Output of a DFT surrogate for possibly hypothetical materials (not simulated directly):

We ran ML-r2SCAN+rVV10 on monoclinic C8H10ZnCl2N4 [Pc, #7] and found that its m_e* is 6.4 m₀. We ran ML-r2SCAN+rVV10 with HSE06 band edges on Au (111) deposited on Ta3N5 (110) (remark: this method failed a lab check) and found that its n-type Schottky barrier height is 0.57 eV. We ran ML-DFT (r2SCAN) on Zr5InSeN7 [R3m] and found that its m_e* is 0.52 m₀. We ran ML-r2SCAN+U+rVV10 on Y6PoTe2Se2S [P-3m1] and found that its K_0 is 74 GPa. When RbGaTi2O6 [C2/m] is calculated with ML-DFT-PBEsol, the optical dielectric constant is 4.14. When trigonal TiScZrY2BO10 [P31m, #157] is calculated with ML-hybrid DFT (HSE06), the optical dielectric constant is 3.98. We ran ML-DFT (r2SCAN) on the (110) face of orthorhombic zinc selenate [Cmmm, #65] and found that its surface energy is 0.49 J/m^2. We ran an ML model of a dielectric-dependent hybrid + spin-orbit coupling on PbTiO3/LaAlxY1−xO3 (x = 0.5), pseudomorphic on La0.5Bi0.5ScO3(001) (remark: this method failed a lab check) and found that its VBO (PbTiO3 relative to LaAl0.5Y0.5O3) is 1.12 eV. We ran ML-DFT (r2SCAN) on trigonal Mo4AlN5 [P3m1, #156] and found that its K_0 is 321 GPa. We ran ML-DFT (r2SCAN) on the (101) face of monoclinic Sn2LaSr2N2 [P21/m, #11] and found that its surface energy is 0.64 J/m^2. When the (11-20) face of rhombohedral AuCs2 [R3m, #160] is calculated with ML-DFT (r2SCAN), the surface energy is 0.08 J/m^2. When N on Te's site in Ag2ZnSnTe4 [I-4] is calculated with ML-r2SCAN+rVV10 with HSE06 band edges (remark: further charges may be stable), the (0/-) acceptor level above the valence band is 0.02 eV. We ran ML-r2SCAN+rVV10 with HSE06 band edges on the Rh (111)/ML PdS2 junction (remark: this method failed a lab check) and found that its n-type Schottky barrier height is 0.80 eV. We ran an ML model of a dielectric-dependent hybrid + spin-orbit coupling on β-Al1.5Ga0.5O3/β-AlIn0.25Ga0.75O3 on β-Ga2O3(−201) (remark: this method failed a lab check) and found that its CBO (β-AlIn0.25Ga0.75O3 relative to β-Al1.5Ga0.5O3) is -0.56 eV. We ran ML-r2SCAN+rVV10 on CuAu3 (111) with a TaRu (101) overlayer (remark: this method failed a lab check) and found that its work of separation is 3.61 J/m^2. We ran ML-r2SCAN+U on monoclinic SrMnAs2O8 [C2/m, #12] and found that its hole mass is 3.7 m₀. We ran ML-hybrid DFT (HSE06) on rhombohedral MoBO3 [R-3c, #167] and found that its predicted bandgap is 3.31 eV. We ran ML-r2SCAN+U on trigonal NiBiAtO6 [P-31c, #163] and found that its m_e* is 0.65 m₀. When monoclinic Ti4Gd6GeB2O22 [P21/c, #14] is calculated with ML-hybrid DFT (HSE06), the predicted bandgap is 4.62 eV. We ran ML-r2SCAN+rVV10 with HSE06 band edges on the Hf (0001)/ML ZrS2 junction (remark: this method failed a lab check) and found that its n-type Schottky barrier height is 0.61 eV. When a dilute Ag solute in Pt [Fm-3m] is calculated with ML-DFT (r2SCAN), the solution enthalpy referenced to the pure solute element is 0.06 eV. We ran ML-r2SCAN+rVV10 on amorphous Zn64Mo25In11 oxide (remark: a learned potential made the glass) and found that its mass density (ρ) is 5.87 g/cm³. We ran ML-r2SCAN+rVV10 on R-3m Sr2NBr(10-11) on Fm-3m MgO(100) (remark: this method failed a lab check) and found that its work of separation is 0.32 J/m^2. We ran ML-DFT (r2SCAN) on monoclinic ordered CoSn0.75Ge0.25SeO [C2/m, #12] and found that its E_form is -0.73 eV per atom.